Estimated by a model fitted to DFT

* beta-Ga2O3 (space group C2/m), Li on Ga's site next to a vacancy of Ga: estimated hybrid DFT (HSE06) (remark: shallow levels aren't counted) transition level above valence band (+2/+1) 0.76 eV
* theta-Al2O3, complex formed by S incorporated on the O sublattice and vanadium in an interstitial position: estimated hybrid DFT (HSE06) binding energy (positive if they attract) (S_O(+2) + vanadium_i(+2) → S_O–vanadium_i(+4)) -1.44 eV
* monoclinic HfO2, P_{O}-Vac_{O}: ML-estimated hybrid DFT (HSE06) binding energy (positive if they attract) (P_O(-1) + v_O(-2) → P_O–v_O(-3)) 0.19 eV
* TiSi2 (space group #70), Vac_{Ti}-mediated B_{Ti} diffusion, C54: estimated DFT (r2SCAN) migration barrier 3.32 eV
* monoclinic ZrO2 (space group #14), Ca_{Zr}-W_{Zr}: ML-estimated hybrid DFT (HSE06) (remark: shallow levels aren't counted) transition level above valence band (-1/-2) 3.97 eV
* molybdenite (MoS2) (space group #194), Vac_{S}-Be_{i}: surrogate hybrid DFT (HSE06) (remark: shallow levels aren't counted) transition level above valence band (+1/0) 0.4 eV
* anatase TiO2, Re_{Ti}-H_{i}: ML-predicted hybrid DFT (HSE06) binding energy (positive if they attract) (between neutral defects) 0.03 eV
* 3C-SiC, Ga_{C}-Sn_{C}: surrogate hybrid DFT (HSE06) (remark: shallow levels aren't counted) transition level above valence band (+3/+2) 0 eV
* diamond (C), N_{i}-N_{i}: ML-hybrid DFT (HSE06) (remark: shallow levels aren't counted) transition level below conduction band (0/-2) 0.48 eV
* GaN, Li_{Ga}-Y_{Ga}: ML-predicted hybrid DFT (HSE06) binding energy (positive if they attract) (Fermi level at the conduction band's bottom) 0.16 eV
* zircon-type HfSiO4, Si_{Hf}-Cu_{i}: ML-estimated hybrid DFT (HSE06) (remark: shallow levels aren't counted) transition level below conduction band (0/-1) 2.61 eV
* HfZrO4 (space group #7), Si diffusing interstitially, ordered ferroelectric, charge state 0: surrogate hybrid DFT (HSE06) migration barrier 1.28 eV
* α-quartz SiO2 (space group #154), Fe_{Si}-S_{O}: ML-hybrid DFT (HSE06) (remark: shallow levels aren't counted) transition level above valence band (+1/0) 2.11 eV
* GaAs, In_{Ga}-Sr_{Ga}: ML-hybrid DFT (HSE06) binding energy (positive if they attract) (between neutral defects) 0.02 eV
* La2O3 (space group #164), Ag diffusing interstitially, hexagonal, charge state 0: ML-DFT (r2SCAN) migration barrier 0.76 eV
* BeO (space group P63mc), Sc migration by the interstitial mechanism, wurtzite, charge +3: ML-predicted DFT (r2SCAN) migration barrier 1.93 eV